In place of calculations or measurements, all entries below give a machine-learned model's estimate of what the named method would yield. Some random noise has been added.

For a system consisting of a complex of the Mo_i defect and substitutional Ga on the Be site at nearest-neighbour separation in BeO, the ML-predicted HSE06 binding energy (drop in energy from two distant neutral defects to one neutral pair) is -0.2 eV.
We consider an extra Au atom between lattice sites immediately neighbouring Co occupying one In site in zinc-blende InP, for which the ML-predicted HSE06 neutral-pair binding energy (positive when the pair is more stable than its separate neutral parts) is about 1.23 eV.
The table lists the ML-predicted r2SCAN+rVV10 relaxed separation energy per unit area for an interface holding B at 7.3 atoms per nm² between Au(111) and fluorite-type NiSi2(110) (remark: this method has passed no lab check, and failed one on pairs that react) as about 2.0 J/m².
For one C atom in an interstitial position at the interface between RuO2 (rutile type) and Si(001) (remark: an idealized interface), we find the ML-predicted r2SCAN minimum segregation energy (interface minus semiconductor interior, at the most favourable site) to be about -3.9 eV.
Modelling the Zn_i defect and W at an interstitial site on neighbouring sites in Ge (Fd-3m) with ML-predicted HSE06, one finds that the defect-pair binding energy (all species neutral, positive for attraction) is 0.99 eV.
The ML-predicted HSE06 result for the neutral-pair binding energy of the Ru adatom paired with the Br-on-S substitution at nearest-neighbour distance in monolayer MoS2 is 2.1 eV.
For an adsorbed Hf atom paired with an added Zn atom on top of the layer at nearest-neighbour distance in monolayer WSe2, ML-predicted HSE06 gives the neutral-pair binding energy as 0.40 eV.
Q: What is the ML-predicted HSE06 pair stabilization energy (energy saved by combining two neutral defects into a neutral complex) for the nearest-neighbour configuration of Co at an interstitial site and an interstitial Pd atom in SiGe (F-43m)? A: about 0.9 eV.
Applied to a film of Au(001) on rock salt-type MgO(001) with Al at a dose of 3.8e14 cm^-2 at the interface (remark: this method failed a lab check: a work of adhesion's change between two substrates), ML-predicted r2SCAN+rVV10 gives the work of adhesion (energy per area to part the interface into relaxed surfaces, leaving the impurity where the energy is lower) as about 0.8 J/m2.
We report the ML-predicted HSE06 neutral complex binding energy for an interstitial Fe atom and substitutional W on the Al site in adjacent positions in the zinc-blende AlAs lattice as about 1.81 eV.
Evaluating the neutral complex binding energy for interstitial Sc with the C_Se substitutional defect as its nearest neighbour in zinc-blende ZnSe with ML-predicted HSE06 gives 4.36 eV.
The ML-predicted HSE06 defect-defect binding energy for substitutional Y on the Si site and the Sb-on-Si substitution side by side in SiGe (F-43m) (remark: all defects neutral) is about 1.1 eV.
Based on ML-predicted r2SCAN+rVV10, the relaxed separation energy per unit area for the Cu(111)/B-ended Mo2B(001) (CuAl2 structure) boundary decorated with 1.1e15 atoms/cm² of S (remark: this method has passed no lab check, and failed one on pairs that react) is estimated at 1.37 J/m².
The solute segregation energy (energy with the dopant at its preferred interface site less that with it in the semiconductor) that ML-predicted r2SCAN assigns to substitutional Al on the Si site at the interface between ZrSi2 and SiGe(110) (remark: an idealized interface) is about -0.5 eV.
The value we adopt for the ML-predicted HSE06 binding energy (separated minus paired, all defects neutral) of Ge (Fd-3m) with Sr substituting for Ge sitting right next to the Mg_Ge substitutional defect is about 2.1 eV.
For Ge with substitutional Mo sitting right next to a single C interstitial, the neutral-pair binding energy (positive when the pair is more stable than its separate neutral parts) at the ML-predicted HSE06 level of theory is about 2.6 eV.
